Please note that all values here are machine-learned estimates of the indicated method's results, not actual calculations or measurements. Some random noise has been added.

When a vacancy decorated with one Sn and two P on adjacent substitutional sites in Ge (Fd-3m) (remark: all defects neutral) is treated with ML-estimated HSE06, the total cluster binding energy is 3.3 eV.
The ML-estimated r2SCAN+rVV10 number for the work of separation (relaxed separated slabs minus the joined interface, per unit area, with the impurity on its preferred side) of the Pb(001)/lithium niobate-type LiNbO3(11-20) interface after the addition of 0.43 ML of Cl (remark: this method failed a lab check: a work of adhesion's change between two substrates) is 0.6 J/m².
For one S atom in an interstitial position at the interface of WB2 on Si(111) (remark: an idealized interface), ML-estimated r2SCAN gives the dopant segregation energy (best interface site relative to the semiconductor interior, negative if the interface is preferred) as -2.8 eV.
System: a complex of Mg substituting for Ge and a single Na interstitial at nearest-neighbour separation in germanium; functional: ML-estimated HSE06; neutral complex binding energy: 1.4 eV.
The ML-estimated HSE06 number for the neutral complex binding energy of the 1NN complex of one Ru atom in an interstitial position with the Li_i defect in silicon is about 0.7 eV.
ML-estimated r2SCAN | TiN(001) on La-ended X1 oxyorthosilicate-type La2SiO5(010) with Ti at a dose of 3.2e14 cm^-2 between them (remark: not checked against measurements) | relaxed separation energy per unit area | 1.6 J/m²
The predicted neutral binding energy (referenced to the two isolated neutral defects, positive if pairing is favoured) for the first-neighbour pair formed by a single Bi atom replacing As and interstitial N in zinc-blende GaAs, using ML-estimated HSE06, is about 0.2 eV.
With ML-estimated HSE06, the binding energy (energy released when two neutral defects form a neutral pair) for Cl on the P sublattice with the C_Ga substitutional defect as its nearest neighbour in GaP is 0.98 eV.
The table lists the ML-estimated r2SCAN film-substrate work of separation (including relaxation, with the impurity remaining on the surface where it is more stable) for In(101) bonded to MoN(0001) (δ-MoN structure) with C at a dose of 7.0e14 cm^-2 in between (remark: not checked against measurements) as 1.07 J/m².
This section concerns one S atom in place of a host Ge atom placed at the Gd3Si5 (AlB2 type with ordered vacancies)-on-Ge(111) interface (remark: an idealized interface), whose dopant segregation energy (positive if the dopant prefers the semiconductor interior to every interface site) in ML-estimated r2SCAN is -3.3 eV.
The ML-estimated HSE06 functional places the pair dissociation energy (energy needed to split the neutral pair into isolated neutral defects) for silicon with a single Sc atom replacing Si sitting right next to a substitutional Ca atom at 2.74 eV.
For the complex binding energy (sum of the two neutral formation energies minus that of the neutral pair) of an interstitial S atom paired with substitutional O at nearest-neighbour distance in Ge (Fd-3m), ML-estimated HSE06 yields about 2.4 eV.
The short answer is that the ML-estimated r2SCAN relaxed work of separation for SnO2(100) (rutile structure) coated with Ag(111), with H at 11.9 atoms per nm² at the boundary (remark: not checked against measurements) is 0.11 J/m².
